# Machine-learning estimates

ML-r2SCAN gives GaGeLa4N [Cmcm] an average interband ε₂ between 800 and 2500 nm of 24.6. ML-r2SCAN predicts that Ag4AlZn5 [P4/mmm] has an average interband ε₂ between 800 and 2500 nm of 42.2. ML-r2SCAN gives KLiTa4Te3 [Cmcm] an average interband ε₂ between 800 and 2500 nm of 6.7. ML-r2SCAN gives Au2Co2Ir16K [R3m] an average interband ε₂ between 800 and 2500 nm of 72.1. ML-r2SCAN gives Al4HfRu5 [P4/mmm] an average interband ε₂ between 800 and 2500 nm of 15.7. ML-r2SCAN predicts that AuPt5 [Cmmm] has an average interband ε₂ between 800 and 2500 nm of 64.1. ML-r2SCAN gives Hf2In3Ta [P6_3/mmc] an average interband ε₂ between 800 and 2500 nm of 31.9. ML-r2SCAN predicts that Sc2Pd3Sn4Si [P-4m2] has an average interband ε₂ between 800 and 2500 nm of 36.4. ML-r2SCAN gives AsIn2PdS8Sc8 [P6/mmm] an average interband ε₂ between 800 and 2500 nm of 21.1. ML-r2SCAN predicts that As4HfMgSc2 [P2/m] has an average interband ε₂ between 800 and 2500 nm of 10.1. ML-r2SCAN predicts that Cu8Hg3In18La2Sc22 [Cmmm] has an average interband ε₂ between 800 and 2500 nm of 34.6. ML-r2SCAN gives Ag3AsCa3 [Cmcm] an average interband ε₂ between 800 and 2500 nm of 22.4. ML-r2SCAN predicts that NbPd2Pt2 [C2/m] has an average interband ε₂ between 800 and 2500 nm of 45.5. ML-r2SCAN predicts that CrMnRhW [F-43m] has an average interband ε₂ between 800 and 2500 nm of 45.2. ML-r2SCAN predicts that HfSe4Te2Zr2 [P-1] has an average interband ε₂ between 800 and 2500 nm of 4.7. ML-r2SCAN predicts that Er12Os7 [P-3] has an average interband ε₂ between 800 and 2500 nm of 38.9. ML-r2SCAN predicts that CaPt4Sb [F-43m] has an average interband ε₂ between 800 and 2500 nm of 38.4. ML-r2SCAN predicts that La3P5Y [P6_3/mcm] has an average interband ε₂ between 800 and 2500 nm of 7.9. ML-r2SCAN gives IrMn2PdSr [P4/nmm] an average interband ε₂ between 800 and 2500 nm of 27.4. ML-r²SCAN+rVV10 predicts that InPd4Se8 [F-43m] has an average interband ε₂ between 800 and 2500 nm of 15.4. ML-r2SCAN predicts that Au7CaMg11Rh4 [I4/mmm] has an average interband ε₂ between 800 and 2500 nm of 47.5. ML-r2SCAN predicts that Fe9ThTi2 [R-3m] has an average interband ε₂ between 800 and 2500 nm of 46.2. ML-r2SCAN gives La2CoNiSn4 [Amm2] an average interband ε₂ between 800 and 2500 nm of 27.3. ML-r2SCAN predicts that BePd3Pt2Sc4 [P-3] has an average interband ε₂ between 800 and 2500 nm of 42.0.